These calculated values have been blurred a little, so none is exact

With approximate HSE06, we obtain for Si on Hf's site next to interstitial H in polar orthorhombic HfO2 a complex binding energy for total charge +1 of 0.95 eV.